Surrogate-model predictions

TiH₂(101) on top of As(0001) by ML-r2SCAN+rVV10 => work of separation 0.8 J/m²
Pbcn MgTe2O5(001) on Fm-3m SrO(100) by ML-r2SCAN+rVV10 => work of separation 0.49 J/m²
Fm-3m NdSe(100) on Fm-3m Rh(111) by ML-r2SCAN+rVV10 => work of separation 2.88 J/m²
Cs₂S(001) on top of perovskite CaSnO₃(010) by ML-r2SCAN+rVV10 => work of separation 0.71 J/m²
VH₂(110) on top of β-W(100) by ML-r2SCAN+rVV10 => work of separation 4.32 J/m²
P63/mmc Ta2GaC(0001) on Pm-3m NbIr3(111) by ML-r2SCAN+rVV10 => work of separation 5.92 J/m²
Fm-3m SrSe(100) on Cmcm SnSe(010) by ML-r2SCAN+rVV10 => work of separation 0.55 J/m²
Be(10-10) on top of HoHg(110) by ML-r2SCAN+rVV10 => work of separation 2.56 J/m²
ZrTe₂(0001) on top of Fe₃Si(111) by ML-r2SCAN+rVV10 => work of separation 2.15 J/m²
Ti₅Te₄(100) on top of Sr₂GeSe₄(100) by ML-r2SCAN+rVV10 (remark: this method failed a lab check: work of separation) => work of separation 0.55 J/m²
TaSi₂(10-10) on top of YSi(111) by ML-r2SCAN+rVV10 => work of separation 2.77 J/m²
Im-3m K(110) on I4/mmm In(101) by ML-r2SCAN+rVV10 => work of separation 0.77 J/m²
Hf₂Ge(112) on top of TiAl₃(001) by ML-r2SCAN+rVV10 => work of separation 3.08 J/m²
CoSi₂(111) on top of LiPd(10-11) by ML-r2SCAN+rVV10 => work of separation 2.77 J/m²
PtTe(0001) on top of Nb₄N₅(001) by ML-r2SCAN+rVV10 => work of separation 1.03 J/m²
Nb₃Pt(100) on top of Ag(111) by ML-r2SCAN+rVV10 => work of separation 2.84 J/m²
ZrGeTe₄(010) on top of ZnO(10-10) by ML-r2SCAN+rVV10 => work of separation 0.31 J/m²
SrSn₂As₂(0001) on top of Ta₂N(11-2-1) by ML-r2SCAN+rVV10 => work of separation 1.42 J/m²
TaTe₄(100) on top of TiO₂(110) (P4₂/mnm) by ML-r2SCAN+rVV10 (remark: this method failed a lab check: work of separation) => work of separation 0.37 J/m²
LaZn₅(11-21) on top of Cu₃Sn(001) by ML-r2SCAN+rVV10 => work of separation 2.04 J/m²
Pm-3m RuAl(100) on Fd-3m LaRh2(111) by ML-r2SCAN+rVV10 => work of separation 3.67 J/m²
Al(001) on GaPO4(01−12) (berlinite structure) by ML-r2SCAN+rVV10 (remark: this method failed a lab check: a work of adhesion's change between two substrates) => work of separation 1.17 J/m²
I-42d AgGaSe2(101) on F-43m ZnTe(110) by ML-r2SCAN+rVV10 => work of separation 0.28 J/m²
Ba₂ZnSb₂(010) on top of KAlF₄(001) by ML-r2SCAN+rVV10 => work of separation 0.38 J/m²